compound  theory  result
cubic MnO(100)/monoclinic Ta<sub>2</sub>O<sub>5</sub>(100) interface  ML-r²SCAN+rVV10 with HSE06 band edges  valence band offset ΔE<sub>v</sub> (positive if lower in Ta<sub>2</sub>O<sub>5</sub>) 1.8 eV
hexagonal MoSe<sub>2</sub>(0001)/TiO<sub>2</sub>(101) (P4<sub>2</sub>/mnm) interface, lattice match 3  ML-r²SCAN+rVV10 with HSE06 band edges  valence band offset ΔE<sub>v</sub> (positive if lower in TiO<sub>2</sub>) 2.1 eV